Calculated results with some random noise added

[approximate DFT (r2SCAN)] InP, diffusion of interstitial cobalt, singly positive, unpaired electrons: 2 (remark: The search reached its limit of time before it had tried every likely hop, so a lower path is likelier than usual): migration barrier (in all three dimensions) = 0.37 eV
[approximate hybrid DFT (HSE06)] cubic Y2O3 (Ia-3), Hf on Y's site next to N on O's site: transition level above valence band (+3/+1) = 1 eV
[approximate hybrid DFT (HSE06)] β-Ga2O3 (C2/m, no. 12), gallium-calcium pair (Ga(i)–Ca(Ga)): binding energy (positive if they attract) (Ca_Ga(-1) + Ga_i(+3) → Ca_Ga–Ga_i(+2)) = 2.28 eV
[approximate hybrid DFT (HSE06)] monoclinic ordered Hf0.5Zr0.5O2 (Pc, no. 7), vacancy-silicon pair (VO–SiHf), ordered arrangement of the alloy atoms (remark: some electrons of Si_Hf(-2) may be the host's own): binding energy (positive if they attract) (Si_Hf(-2) + v_O(0) → Si_Hf–v_O(-2)) = 0.63 eV
[approximate hybrid DFT (HSE06)] monoclinic HfO2 (P21/c), Ba on Hf's site next to Lu on Hf's site: binding energy (positive if they attract) (Ba_Hf(-2) + Lu_Hf(-1) → Ba_Hf–Lu_Hf(-3)) = 0.06 eV
[approximate hybrid DFT (HSE06)] 4H-SiC, complex formed by a vanadium atom occupying a silicon lattice site and a phosphorus atom occupying a carbon lattice site: transition level above valence band (+1/0) = 1.22 eV
[approximate hybrid DFT (HSE06)] tetragonal ZrO2, diffusion of interstitial hydrogen, singly negative: migration barrier (in all three dimensions) = 0.82 eV
[approximate hybrid DFT (HSE06)] AlN, hydrogen-zirconium pair (H(i)–Zr(Al)): transition level above valence band (0/-1) = 5.14 eV